We used a machine-learned model to estimate what the named method would give for every value below; these are not calculations or measurements. Some random noise has been added.

Note that the ML-estimated r2SCAN bulk-to-interface transfer energy (dopant energy at the best interface site minus that in the semiconductor) for N occupying one Ge site sitting between the PtSi film and the Ge(110) surface (remark: an idealized interface) is -1.5 eV.
ML-estimated r2SCAN puts the interface segregation energy for an extra Co atom between lattice sites placed at the Er5Si3-on-Ge(111) interface (remark: an idealized interface) at -2.11 eV.
The interface segregation energy that ML-estimated r2SCAN assigns to an interstitial F atom in the interfacial region of VIr/SiGe(001) (remark: an idealized interface) is about -0.6 eV.
Within the ML-estimated r2SCAN approximation, the best-site segregation energy for a single Zn interstitial at the interface between Ru and Si(110) (remark: an idealized interface) takes the value -2.15 eV.
The entry for the Sn-on-Si substitution sitting between the ZrNi3 film and the Si(001) surface (remark: an idealized interface) records the ML-estimated r2SCAN segregation energy per dopant atom as -0.1 eV.
Turning to substitutional Ge on the Si site at the Si(110) face beneath a layer of PtTe2 (remark: an idealized interface), the ML-estimated r2SCAN segregation energy (minimum dopant energy over interface sites minus its energy within the semiconductor) amounts to about 0.1 eV.
ML-estimated r2SCAN | an interface between Cr (bcc) and Ge(111) containing substitutional Al (remark: an idealized interface) | interfacial dopant segregation energy | -0.8 eV
The ML-estimated r2SCAN interface segregation energy (lowest-energy interface site minus semiconductor bulk site) for S at a site normally held by Ge at an interface site in the Y5Ge3/Ge(111) stack (remark: an idealized interface) is about -4.07 eV.
As for a single Ag interstitial at the Ge(001) face beneath a layer of amorphous Tm0.9Zn0.1O1.45 (remark: an idealized interface; a learned potential made the glass), the interfacial dopant segregation energy with ML-estimated r2SCAN comes out at -1.98 eV.
